The numbers that follow are not calculations or measurements: all are machine-learned estimates of what the specified method would give. Some random noise has been added.

System: the As-Al pair (As_Hf–Al_Hf) in hafnon (hafnium(IV) silicate); functional: estimated DFT-HSE06; pair binding energy for neutral defects (isolated defects minus complex): 4.3 eV.
In estimated DFT-HSE06, the binding energy Eb for neutral pair from neutral constituents (> 0 is attractive) associated with O_S-Ti_W in tungstenite (tungsten disulfide) (P63/mmc, hexagonal) is 0.7 eV.
Estimated DFT-r2SCAN work of adhesion (energy per area to part the interface into relaxed surfaces, leaving the impurity where the energy is lower) for Os (0001) in contact with TaN (10-11) (ε-TaN structure) across an interface containing 9.9e14 nitrogen atoms per square centimetre (remark: not checked against measurements): 1.3 J/m^2.
Estimated DFT-r2SCAN puts the best-site segregation energy for the Lu3Si5 (AlB2 type with ordered vacancies)/Ge (100) interface with substitutional nitrogen (remark: an idealized interface) at about -4.34 eV.
In this work, the impurity-modified work of separation for Na (110) on TaB (111) (CrB structure) with 6.6e14 atoms/cm² of silicon trapped beneath the film (remark: not checked against measurements) at the estimated DFT-r2SCAN level is 0.82 J/m^2.
For the binding energy of the complex (isolated defects minus complex) for neutral defects for the Li–La complex (LiSi–LaSi) in diamond cubic Si, the estimated DFT-HSE06 value is 3.2 eV.
Method: estimated DFT-HSE06; property: neutral-interstitial binding energy; structure: hafnium at an interstitial site bound to a cluster of two N substituted next to a vacancy in diamond cubic Si (Fd-3m); value: about 3.31 eV.
With exchange and correlation described by estimated DFT-HSE06, the binding energy (positive if they attract) (between neutral defects) for a complex of substitutional Cd on the Ge site and substitutional N on the Si site in zinc-blende Si$_{0.5}$Ge$_{0.5}$ (atomically ordered alloy) is about 2.14 eV.
The separation energy per unit area (after relaxation, impurity kept on the side that minimizes the energy) obtained with estimated r²SCAN+rVV10 for Pd (111) bonded to In2O3 (11-20) (corundum structure) with 6.5 atoms of nitrogen per square nanometre in between (remark: this method failed a lab check: a work of adhesion's change between two substrates) is 1.0 J/m^2.
Checked the estimated DFT-r2SCAN segregation energy (negative when the best interface site is more stable than a site inside the semiconductor) for one vanadium atom in an interstitial position at the interface of SiGe (110) with an overlayer of LaSi2 (ThSi2 type) (remark: an idealized interface) and got about -1.5 eV.
Next is Pd (111) on PtCoO2 (11-20) (delafossite structure) with 0.61 ML of nitrogen between them (remark: this method has passed no lab check, and failed one on pairs that react), where estimated r²SCAN+rVV10 puts the relaxed film-substrate work of separation at 1.8 J/m^2.
This section concerns Ti2Ga3 on Si (111) with a single nickel interstitial at the interface (remark: an idealized interface), whose bulk-to-interface segregation energy in estimated DFT-r2SCAN is -1.4 eV.
Our estimated DFT-r2SCAN estimate of the segregation energy (minimum dopant energy over interface sites minus its energy within the semiconductor) for a substitutional gallium atom at the Pd (fcc)/Ge (100) interface (remark: an idealized interface) is -0.7 eV.
In the estimated DFT-HSE06 description of Mg on W's site next to interstitial Sc in 2H-WS2 (P63/mmc), the pairing energy (> 0 is attractive) for neutral defects is 2.0 eV.
If estimated DFT-r2SCAN is used for sodium at an interstitial site at the interface between Er and SiGe (100) (remark: an idealized interface), the resulting segregation energy (minimum dopant energy over interface sites minus its energy within the semiconductor) is -1.5 eV.
The estimated DFT-r2SCAN prediction for the segregation energy (best interface site versus semiconductor bulk, negative values favour pile-up) of an interface between HfGa3 and Si (110) containing one sulfur atom in an interstitial position (remark: an idealized interface) is -3.05 eV.
What does estimated DFT-HSE06 give for the binding energy (positive if they attract) (between neutral defects) of Bi on Si's site next to interstitial Mn in diamond cubic Si (Fd-3m)? 0.2 eV.
The estimated r²SCAN+rVV10 relaxed adhesion energy (work per area to split the interface, minimized over which surface keeps the impurity) for Cu (001) bonded to TiO2-terminated BaTiO3 (001) (cubic perovskite structure) with boron impurities at 1.3e15 cm⁻² in between (remark: this method failed a lab check: a work of adhesion's change between two substrates) is 1.71 J/m^2.
